Surrogate-model predictions

Compound	Method	Remark	Work of separation [J m-2]
film of CuGaS2(110) (I-42d) on RbErO2(10-14) (R-3m)	ML-estimated r2SCAN+rVV10	-	0.8
film of MoP(10-10) (P-6m2) on NbRh3(100) (Pm-3m)	ML-estimated r2SCAN+rVV10	-	4.4
Fm-3m KI(100) on I-42m Zr3GeO8(001)	ML-estimated r2SCAN+rVV10	-	0.4
film of TbHg(111) (Pm-3m) on YAlO3(110) (Pnma)	ML-estimated r2SCAN+rVV10	this method failed a lab check: work of separation	1.9